Approximate values from a learned model (not calculations):

Q: What does ML-r2SCAN+rVV10 give for 2L-CrNaAs₂S₆ (remark: this method failed a lab check)?
A: The interfacial work of separation is 0.255 J/m2.

Q: What does ML-r2SCAN+rVV10 give for 2L-Ta₂TeS₆ (remark: this method failed a lab check)?
A: The interfacial work of separation is 0.308 J/m2.

Task: estimate the ML-r2SCAN+rVV10 result for bilayer MnAs2Te4 (remark: this method failed a lab check).
Answer: interfacial work of separation 0.332 J/m2

Q: What does ML-r2SCAN+rVV10 give for 2L-Sb₂CuS₄ (remark: this method failed a lab check)?
A: The interfacial work of separation is 0.374 J/m2.

Q: What does ML-r2SCAN+rVV10 give for bilayer Ta2CS2 (remark: this method failed a lab check)?
A: The interfacial work of separation is 0.385 J/m2.

Task: estimate the ML-r2SCAN+rVV10 result for 2L-FeTe (remark: this method failed a lab check).
Answer: interfacial work of separation 0.324 J/m2

Q: What does ML-r2SCAN+rVV10 give for bilayer PI3 (remark: this method failed a lab check)?
A: The interfacial work of separation is 0.202 J/m2.

Task: estimate the ML-r2SCAN+rVV10 result for 2L-AlSe (remark: this method failed a lab check).
Answer: interfacial work of separation 0.224 J/m2

Q: What does ML-r2SCAN+rVV10 give for 2L-NbAgP₂S₆ (remark: this method failed a lab check)?
A: The interfacial work of separation is 0.254 J/m2.

Task: estimate the ML-r2SCAN+rVV10 result for 2L-LuHCl (remark: this method failed a lab check).
Answer: interfacial work of separation 0.236 J/m2

Q: What does ML-r2SCAN+rVV10 give for bilayer ThTe2I2 (remark: this method failed a lab check)?
A: The interfacial work of separation is 0.214 J/m2.

Task: estimate the ML-r2SCAN+rVV10 result for 2L-TaPd₂Te₃ (remark: this method failed a lab check).
Answer: interfacial work of separation 0.367 J/m2

Task: estimate the ML-r2SCAN+rVV10 result for bilayer CrBr3 (remark: this method failed a lab check).
Answer: interfacial work of separation 0.202 J/m2

Q: What does ML-r2SCAN+rVV10 give for bilayer MnSe (remark: this method failed a lab check)?
A: The interfacial work of separation is 0.350 J/m2.

Q: What does ML-r2SCAN+rVV10 give for bilayer Zr2SiAsTe2 (remark: this method failed a lab check)?
A: The interfacial work of separation is 0.412 J/m2.

Task: estimate the ML-r2SCAN+rVV10 result for 2L-LiIO₂ (remark: this method failed a lab check).
Answer: interfacial work of separation 0.415 J/m2

Q: What does ML-r2SCAN+rVV10 give for 2L-TaOsTe₄ (remark: this method failed a lab check)?
A: The interfacial work of separation is 0.364 J/m2.

Q: What does ML-r2SCAN+rVV10 give for 2L-FePS₃ (remark: this method failed a lab check)?
A: The interfacial work of separation is 0.269 J/m2.

Task: estimate the ML-r2SCAN+rVV10 result for 2L-InTe₃ (remark: this method failed a lab check).
Answer: interfacial work of separation 0.363 J/m2

Task: estimate the ML-r2SCAN+rVV10 result for 2L-ZrTeS (remark: this method failed a lab check).
Answer: interfacial work of separation 0.283 J/m2

Task: estimate the ML-r2SCAN+rVV10 result for 2L-ReSeS (remark: this method failed a lab check).
Answer: interfacial work of separation 0.333 J/m2

Q: What does ML-r2SCAN+rVV10 give for bilayer NbTe2I2 (remark: this method failed a lab check)?
A: The interfacial work of separation is 0.238 J/m2.

Task: estimate the ML-r2SCAN+rVV10 result for 2L-AsS₂ (remark: this method failed a lab check).
Answer: interfacial work of separation 0.286 J/m2

Task: estimate the ML-r2SCAN+rVV10 result for 2L-Nb₂PdS₆ (remark: this method failed a lab check).
Answer: interfacial work of separation 0.350 J/m2

Task: estimate the ML-r2SCAN+rVV10 result for 2L-Bi₂SeO₂ (remark: this method failed a lab check).
Answer: interfacial work of separation 0.381 J/m2

Task: estimate the ML-r2SCAN+rVV10 result for 2L-CuTe₂Cl (remark: this method failed a lab check).
Answer: interfacial work of separation 0.329 J/m2

Task: estimate the ML-r2SCAN+rVV10 result for 2L-Fe₂SSe₂ (remark: this method failed a lab check).
Answer: interfacial work of separation 0.332 J/m2

Task: estimate the ML-r2SCAN+rVV10 result for 2L-NaRe₂O₄F₇ (remark: this method failed a lab check).
Answer: interfacial work of separation 0.291 J/m2

Q: What does ML-r2SCAN+rVV10 give for 2L-SnI₄O₁₂ (remark: this method failed a lab check)?
A: The interfacial work of separation is 0.732 J/m2.

Task: estimate the ML-r2SCAN+rVV10 result for bilayer GaGeSe (remark: this method failed a lab check).
Answer: interfacial work of separation 0.251 J/m2

Task: estimate the ML-r2SCAN+rVV10 result for 2L-SiTe₂ (remark: this method failed a lab check).
Answer: interfacial work of separation 0.296 J/m2

Task: estimate the ML-r2SCAN+rVV10 result for 2L-PdCl₂ (remark: this method failed a lab check).
Answer: interfacial work of separation 0.258 J/m2